Estimates, from a fitted model

# ML-estimated lattice constant a [Å]; ML-estimated shear modulus [GPa]
CeScNi (I4/mmm): 8.0, 20
La3Ni2B1.9Al0.1N2.9 (I4/mmm): 3.77, 63
KLiCrTe4 (P63): 8.7, 7.3
Sc3Mn3Al7Ge5 (P63/mmc): 6.6, 76
SrMn2CoO6 (R-3): 6.4, 57
PrYbS2O (P4/nmm): 4.49, 40
CsYF4 (I41/a): 7.2, 18
GdAs2S2 (I4/mmm): 4.32, 33
In0.7Sc0.3N (P63mc): 3.71, 61
Zr2Sn (I4/mcm): 6.8, 65
YbPt2Pb (I4/mmm): 4.68, 35
Ag6CO5 (I4mm): 7.8, 14
KSnP (P63mc): 4.02, 19
Mn0.39Cu0.61Pt3 (Pm-3m): 4.12, 80
Hf9Mo3.76W0.24NiO0.84 (P63/mmc): 8.5, 60
Tb2YbBe2 (P-3m1): 4.36, 25